Machine-learning estimates, not calculations

Task: estimate the ML-predicted r2SCAN+rVV10 result for Fm-3m CeO2(110) on F-43m BeSe(110).
Answer: work of separation 1.7 J/m²